- ScGeO$_{3}$ [P$\bar{3}$1m, No. 162], 300 K: ML-r2SCAN isotopically pure lattice thermal conductivity 21 W/(m K)
- BaAg$_{5}$(11$\bar{2}$1) [P6/mmm]/thorium tetrachloride (001) [I4$_{1}$/amd], coincidence cell 2: ML-r2SCAN+rVV10 with HSE06 band edges (remark: this method failed a lab check) electron barrier 0.6 eV
- Mg$_{2}$BNbN$_{4}$ [I$\bar{4}$2m, No. 121], (101) slab: ML-r2SCAN+rVV10 ionization potential 4.7 eV
- ZnFeTe$_{2}$ [Pmn2$_{1}$, No. 31]: ML-r2SCAN and r2SCAN+rVV10 static permittivity 11
- amorphous Si$_{0.56}$Al$_{0.44}$O$_{x}$: an ML model of a learned potential density 2.4 g/cm³
- cubic antiperovskite Sr$_{3}$BiN, Cr-for-Sr substitution (CrSr): ML-HSE06 (remark: further charges may be stable) transition level above valence band (+1/0) 0.3 eV
- CaAuY$_{2}$ [P$\bar{3}$m1, No. 164], (10$\bar{1}$3) slab: ML-r2SCAN work function 3.0 eV
- CaScNi2H6 [I4/mmm]: ML-PBEsol resistivity at 300 K 9 μΩ cm
- LaIr$_{5}$/InGaAs$_{2}$(110) contact: ML-r2SCAN interface energy -0.5 J/m²
- Os$_{3}$Fe$_{4}$ [I4/mmm, No. 139]: ML-r2SCAN plasma frequency 3.5 eV
- Fe$_{5}$VIr$_{6}$ [Immm, No. 71], (001) slab: ML-r2SCAN work function 4.8 eV
- IrF$_{5}$ (iridium(V) fluoride) [C2/c, No. 15], (010) slab, from the bulk band edges: ML-r2SCAN+rVV10 ionization potential 8.7 eV